Approximate values from a learned model for possibly hypothetical materials

Calculations on a Si0.4375Ge0.5625/In0.125Al0.875As heterostructure (substrate: GaAs(110)) with ML-HSE06 + SOC (remark: this method failed a lab check) yield a CBM of the second layer relative to the first layer of 0.1 eV.
Calculations on a Si0.78125Ge0.125Sn0.09375/Al0.375Ga0.625As0.5P0.5 heterostructure (substrate: Si0.59375Ge0.40625(001)) with ML-HSE06 + SOC (remark: this method failed a lab check) yield a CBM of the second layer relative to the first layer of 0.3 eV.
Calculations on ordered HgSe0.5Te0.5 (No. 65) with ML-DFT (r2SCAN) yield an E_f of -0.2 eV/atom.
With ML-r²SCAN+U, we obtain for MnVO3 (P-1) (remark: without LO-TO splitting) a highest optical phonon frequency at Γ of 690 cm⁻¹.
Calculations on Zn0.49W0.25Ta0.15Si0.11O1.835 glass with ML-r²SCAN with HSE06's shift (remark: a learned potential made the glass; this method failed a lab check) yield a predicted Tauc gap of 4.3 eV.
With ML-DFT (r2SCAN), we obtain for PbCr2Ca2C (No. 71) a shear elastic modulus of 38 GPa.
Calculations on a β-Al0.25Ga1.75O3/β-Ga2O3 heterostructure (substrate: β-Al2O3(010)) with an ML model of a dielectric-dependent hybrid + SOC (remark: this method failed a lab check) yield a VBM of the first layer relative to the second layer of 0.1 eV.
Calculations on a-Sr0.6Hf0.4O1.4 on 4H-SiC with ML-r²SCAN with hybrid band edges (remark: a learned potential made the glass; this method failed a lab check) yield a CBO (insulator minus the semiconductor) of 0.0 eV.
Calculations on Co4NiAuS8 (No. 46) with ML-DFT (r2SCAN) yield a predicted band gap of 0.0 eV.
Calculations on Al_Ge in MgGeP2 (No. 122) with ML-r²SCAN with HSE06 band edges (remark: further charges may be stable) yield a (0/-) level relative to the valence band maximum of 0.1 eV.
Calculations on Re2Dy5O14 (No. 12) with ML-hybrid DFT (HSE06) (remark: 4f levels left out) yield a predicted band gap of 1.2 eV.
With ML-DFT (r2SCAN), we obtain for the (100) surface of Sc5Ge2As2 (Cmcm) a work function Φ of 4.3 eV.
With ML-hybrid DFT (HSE06), we obtain for the ordered In0.5Al0.5Sb(011) surface (No. 33) (from the bulk band edges) an ionisation energy of 4.9 eV.
With ML-r²SCAN+rVV10, we obtain for CoCa3BaS2 (No. 166) an incompressibility of 35 GPa.
With ML-r²SCAN with HSE06 band edges, we obtain for the HfCo/3C-SiC (001) metal-semiconductor junction (remark: this method failed a lab check) an electron Schottky barrier of 0.4 eV.
With ML-r²SCAN+rVV10, we obtain for cubic MgAu (100) on L21 Co2FeAl (110) (remark: this method failed a lab check) a separation work of 2.8 J/m².